Surrogate-model predictions

CuPd(110) in contact with fluorite-structured NiSi<sub>2</sub>(110) by ML-estimated r²SCAN+rVV10 (remark: this method has passed no lab check, and failed one on pairs that react) → ideal work of separation (W<sub>sep</sub>) 3.66 J/m2
rhombohedral Zr<sub>3</sub>O(0001)/hexagonal Ta<sub>2</sub>AlC(0001) interface by ML-estimated r²SCAN+rVV10 → separation work 4.78 J/m2